## GaInMnTe4 (space group P-42m, no. 111)
ML-r2SCAN+rVV10 results
formation energy E_f calculated with spin–orbit coupling (SOC): -0.4 eV per atom

## B2MnNpO4 (space group Cmc2_1, no. 36)
ML-r2SCAN shifted to the HSE06 gap results
refractive index n in the crystallographic c direction at λ = 589 nm: 2.4

## Y5ScCu4 (space group P4/mmm)
ML-r2SCAN meta-GGA results
interband ε_2 at 1.5 eV: 13

## SrFe2S4 (space group P1)
ML-r2SCAN meta-GGA results
hole-polaron binding energy E_b: 56 meV

## O4SiSr2 (space group C2, no. 5), absolute temperature 300 K
ML-r2SCAN+U results
median group speed of heat-conducting phonon modes: 2.7 km/s

## Al3Se3Si2SnY3 (space group C2/m, no. 12)
ML-r2SCAN meta-GGA results
ρ·λ: 44 ×10⁻¹⁶ Ω m²

## Bi3Ca6O2 (space group I4/mmm, no. 139)
ML-r2SCAN+rVV10 results
ρλ along the worst axis: 91 ×10⁻¹⁶ Ω m²

## Sr6AuRu2O12 (space group C2/m)
ML-r2SCAN meta-GGA results
shear wave velocity: 2.9 km/s